{"compound": "orthorhombic Ti2Ge3(113) surface", "space_group": "Pmmn", "method": "ML-r²SCAN", "electron work function [eV]": 4.4}
{"compound": "trigonal BaLaPd2Sb2(0001) surface", "space_group": "P-3m1", "method": "ML-r2SCAN+rVV10", "electron work function [eV]": 1.4}
{"compound": "rhombohedral FeCo3Be2(11-20) surface", "space_group": "R32", "method": "ML-r²SCAN", "electron work function [eV]": 4.6}
{"compound": "monoclinic Ba2NiIn(100) surface", "space_group": "Cm", "method": "ML-r²SCAN", "electron work function [eV]": 2.3}
{"compound": "orthorhombic Gd2Si5NiPt2(101) surface", "space_group": "Pmmm", "method": "ML-r²SCAN", "electron work function [eV]": 3.9}
{"compound": "tetragonal Sr5MgPt2(001) surface", "space_group": "I4/mcm", "method": "ML-r²SCAN", "electron work function [eV]": 3.0}
{"compound": "tetragonal LaPdPO(102) surface", "space_group": "P4/nmm", "method": "ML-r²SCAN", "electron work function [eV]": 3.6}
{"compound": "hexagonal ZrMn6Ge6(11-20) surface", "space_group": "P6/mmm", "method": "ML-r²SCAN", "electron work function [eV]": 4.1}